Machine-learning estimates, not calculations

HfTe5 (010) (Cmcm)/Th3N4 (0001) (R-3m) by ML-predicted r2SCAN+rVV10 (remark: this method failed a lab check: work of separation) -> work of separation 0.47 J/m²
V3Sn (110) (Pm-3n)/GeO2 (10-11) (P3121) by ML-predicted r2SCAN+rVV10 (remark: this method failed a lab check: work of separation) -> work of separation 3.75 J/m²
SrTa2O6 (100) (Pnma)/CaZrO3 (001) (Pnma) by ML-predicted r2SCAN+rVV10 -> work of separation 2.5 J/m²
NaInSe2 (10-14) (R-3m)/PbTiO3 (100) (P4mm) by ML-predicted r2SCAN+rVV10 -> work of separation 1.11 J/m²
Nb3B4 (001) (Immm)/PaIr3 (100) (Pm-3m) by ML-predicted r2SCAN+rVV10 -> work of separation 5.15 J/m²
TiSe (10-10) (P63/mmc)/Fe (110) (Im-3m) by ML-predicted r2SCAN+rVV10 -> work of separation 2.88 J/m²
YB12 (100) (Fm-3m)/V (100) (Im-3m) by ML-predicted r2SCAN+rVV10 -> work of separation 5.78 J/m²
NiMnSb (110) (F-43m)/PtSi (100) (Pnma) by ML-predicted r2SCAN+rVV10 -> work of separation 2.38 J/m²